## cubic TaN(100) covered by rhombohedral Pt$_{2}$Te$_{3}$(0001)
ML-r2SCAN+rVV10 results
remark: this method failed a lab check
work of interfacial separation: 1.07 J/m^2

## LiMg$_{4}$CuO$_{10}$Ti$_{2}$ in I$\bar{4}$2m
ML-HSE06 results
formation energy per atom: -2.55 eV per atom

## Sn$_{2}$NiZrMgTh (0001) surface in P$\bar{6}$2m
an ML model of the study of adsorption in HSE06 (starting from r2SCAN+rVV10's structures) results
CO adsorption energy (HSE06): -2.20 eV

## Fe$_{0.44}$Co$_{0.27}$B$_{0.2}$Y$_{0.09}$ glass
ML-r2SCAN results
remark: a learned potential made the glass; the modulus is about 15% above a fully relaxed glass's
Young's modulus: 141 GPa

## Ba2Ga in Pnma
ML-r2SCAN results
predicted VBM–CBM gap: 0.00 eV

## Sn$_{2}$CdTeO$_{6}$ (11$\bar{1}$) surface in C2/c
ML-r2SCAN results
specific surface energy: 0.42 J/m^2

## V6SbP in P4222
ML-r2SCAN results
resistivity ρ at 300 K: 96 uOhm cm

## interface of In$_{0.0625}$Al$_{0.8125}$Ga$_{0.125}$N with GaN on Mg$_{0.1875}$Zn$_{0.8125}$O(0001)
ML-HSE06+SOC results
remark: this method failed a lab check
valence band step from GaN to In$_{0.0625}$Al$_{0.8125}$Ga$_{0.125}$N: -0.43 eV

## ordered Cs$_{0.75}$K$_{0.25}$I in C2/m
ML-r2SCAN+rVV10 results
remark: without LO-TO splitting
highest phonon wavenumber at q = 0 (without LO–TO splitting): 115 1/cm

## germanium-silicon-selenium glass (30 at.% Ge, 40 at.% Si and 30 at.% Se)
ML-r2SCAN+rVV10 results
remark: a learned potential made the glass
energy of formation: -0.03 eV per atom

## Pt$_{9}$Os$_{3}$Ir$_{5}$Mo in P3m1
ML-r2SCAN results
formation energy per atom: -0.04 eV per atom

## MoVKO$_{6}$ (13$\bar{1}$) surface in Cc
an ML model of the study of adsorption in HSE06+D4 (starting from r2SCAN's structures) results
energy of adsorption of CO from the D4-corrected HSE06 hybrid functional: -0.45 eV

## BaTiO3/La0.5Y0.5ScO3 on KNbO3(001)
an ML model of a dielectric-dependent hybrid+SOC results
remark: this method failed a lab check
conduction band step from BaTiO$_{3}$ to La$_{0.5}$Y$_{0.5}$ScO$_{3}$: 2.89 eV

## AuPt$_{15}$Cu$_{2}$Y$_{18}$ in Cmmm
ML-r2SCAN results
unscreened plasma frequency: 4.85 eV

## interface of PbHfO$_{3}$ with Ba$_{0.5}$Pb$_{0.5}$Hf$_{0.75}$Ti$_{0.25}$O$_{3}$ on SrHfO$_{3}$(001)
an ML model of a dielectric-dependent hybrid+SOC results
remark: this method failed a lab check
valence band step from Ba$_{0.5}$Pb$_{0.5}$Hf$_{0.75}$Ti$_{0.25}$O$_{3}$ to PbHfO$_{3}$: 0.37 eV

## NiAs/InGaP$_{2}$(110) metal-semiconductor junction
ML-r2SCAN results
interfacial energy: 0.76 J/m^2

## cubic NbN(100) covered by zircon-type HfSiO$_{4}$(101)
ML-r2SCAN+rVV10 results
remark: this method failed a lab check
work of interfacial separation: 1.57 J/m^2

## MnSiO$_{4}$ (10$\bar{1}$) surface in P2$_{1}$/c
ML-r2SCAN+U results
specific surface energy: 1.32 J/m^2

## Al$_{4}$SrS$_{7}$ in C2/c
ML-r2SCAN results
average linear thermal expansion coefficient at 300 K: 6.9 ppm/K

## KSeO2F in P21/m
ML-r2SCAN+rVV10 results
predicted VBM–CBM gap: 3.78 eV

## TiCuCa$_{3}$O$_{6}$ in R$\bar{3}$c, for T = 300 K
ML-r2SCAN+U results
lattice contribution to thermal conductivity in the isotopically pure limit: 2.59 W/m·K

## α-Ta(100) contact to cubic Rb$_{2}$S(110), coincidence cell 3
ML-r2SCAN+rVV10 with HSE06 band edges results
remark: this method failed a lab check
n-type Schottky barrier: 0.22 eV

## CsNaAs in R$\bar{3}$m
ML-r2SCAN results
modulus of rigidity (G): 9.2 GPa

## cubic CaF$_{2}$(110)/tetragonal Sr$_{3}$SiO$_{5}$(101) heterostructure
ML-r2SCAN+rVV10 with HSE06 band edges results
valence band step from Sr$_{3}$SiO$_{5}$ to CaF$_{2}$: -3.73 eV

## Sr$_{2}$BaSi$_{3}$O$_{9}$ in P$\bar{1}$, migration of the Ba vacancy, ion charge: 2, path: the easiest
ML-r2SCAN on a learned potential's paths results
migration barrier: 1.54 eV

## Al0.625Ga0.375As0.125P0.875/AlAs0.6875Sb0.3125 on GaAs(001)
ML-HSE06+SOC results
remark: this method failed a lab check
conduction band step from Al$_{0.625}$Ga$_{0.375}$As$_{0.125}$P$_{0.875}$ to AlAs$_{0.6875}$Sb$_{0.3125}$: 0.16 eV

## TlSc2PS2 in P-3m1, (10-11) surface
ML-r2SCAN results
specific surface energy: 0.58 J/m^2

## film of TiAl(101) on SrF$_{2}$(110)
ML-r2SCAN+rVV10 results
remark: this method failed a lab check
work of separation (WoS): 0.66 J/m^2

## Co$_{0.61}$B$_{0.31}$Si$_{0.08}$ glass
ML-r2SCAN results
remark: a learned potential made the glass
mass density: 7.61 g/cm^3

## Cu$_{5}$CoY$_{6}$ (111) surface in P$\bar{4}$c2
ML-BEEF-vdW, on RPBE's structures results
E$_{ads}$(O) from BEEF-vdW: -2.78 eV

## Ga2Ge4N3 in P-6m2, neutral Ga vacancy, Ga-rich
ML-r2SCAN results
E$_{form}$: 2.03 eV

## Na5Ac4Si4O16F in I-4
ML-r2SCAN results
remark: without LO-TO splitting
highest phonon wavenumber at q = 0 (without LO–TO splitting): 955 1/cm